Estimated by a model fitted to DFT

Fm-3m HfB12(100) on Pm-3m YZn(100); surrogate r2SCAN+rVV10; work of separation: 4.15 J/m²
P-62m TaN(10-10) on Cmcm TiSi2(010); surrogate r2SCAN+rVV10; work of separation: 3.66 J/m²
hexagonal Pd$_2$Ge (11$\bar{2}$1)/rhombohedral NiS (10$\bar{1}$1); surrogate r2SCAN+rVV10; work of separation: 1.78 J/m²
Pm-3m ScPd3(111) on Pbcn MgNb2O6(100); surrogate r2SCAN+rVV10 (remark: this method failed a lab check: work of separation); work of separation: 1.62 J/m²
Pm-3m LuMg(100) on Pm-3n Mo3Si(100); surrogate r2SCAN+rVV10; work of separation: 3.39 J/m²
B2 TbZn (110)/orthorhombic TiGe$_2$ (010); surrogate r2SCAN+rVV10; work of separation: 2.29 J/m²
orthorhombic CoB (001)/orthorhombic Ca$_2$Sn (100); surrogate r2SCAN+rVV10 (remark: this method failed a lab check: work of separation); work of separation: 2.3 J/m²
body-centered cubic W (110)/rhombohedral ZnTiO$_3$ (0001); surrogate r2SCAN+rVV10 (remark: this method failed a lab check: work of separation); work of separation: 1.66 J/m²
cubic TmMg (100)/tetragonal Zr$_2$Ni (211); surrogate r2SCAN+rVV10; work of separation: 3.01 J/m²
tetragonal FePd (101)/C49 ZrSi$_2$ (001); surrogate r2SCAN+rVV10; work of separation: 3.12 J/m²
D0a Cu$_3$Al (001)/γ-Ni (111); surrogate r2SCAN+rVV10; work of separation: 4.06 J/m²
film of Y (0001) on N-ended Ti$_3$AlN (111); surrogate r2SCAN+rVV10 (remark: this method has passed no lab check, and failed one on pairs that react); work of separation: 3.11 J/m²
tetragonal Pd$_4$Se (110)/tetragonal PaAs$_2$ (001); surrogate r2SCAN+rVV10; work of separation: 2.76 J/m²
cubic BaSe (100)/rhombohedral AlF$_3$ (10$\bar{1}$4); surrogate r2SCAN+rVV10; work of separation: 0.47 J/m²
B2 TmTl (111)/cubic MgSe (100); surrogate r2SCAN+rVV10 (remark: this method failed a lab check: work of separation); work of separation: 0.99 J/m²
Fm-3m PbSe(110) on C2/m SrBi2O4(100); surrogate r2SCAN+rVV10; work of separation: 0.39 J/m²
tetragonal CrO$_2$ (110)/body-centered cubic Nb (110); surrogate r2SCAN+rVV10; work of separation: 3.9 J/m²
tetragonal V$_3$B$_2$ (201)/β-Li$_3$Sb (110); surrogate r2SCAN+rVV10 (remark: this method failed a lab check: work of separation); work of separation: 1.96 J/m²
tetragonal Ir$_3$Si (001)/orthorhombic InPO$_4$ (010); surrogate r2SCAN+rVV10 (remark: this method failed a lab check: work of separation); work of separation: 1.66 J/m²
P6/mmm VB2(10-12) on I-43d Y2C3(100); surrogate r2SCAN+rVV10; work of separation: 3.53 J/m²
tetragonal AlInP$_2$ (100) [zincblende (110)]/tetragonal SrTiN$_2$ (001); surrogate r2SCAN+rVV10; work of separation: 0.87 J/m²
trigonal SrMg$_2$N$_2$ (0001)/monoclinic BeP$_2$ (11$\bar{1}$); surrogate r2SCAN+rVV10; work of separation: 1.34 J/m²
cubic PdCu$_3$ (100)/orthorhombic YGe (010); surrogate r2SCAN+rVV10; work of separation: 2.84 J/m²
film of TiAl (101) on KCl (001); surrogate r2SCAN+rVV10 (remark: this method failed a lab check: a work of adhesion's change between two substrates); work of separation: 0.4 J/m²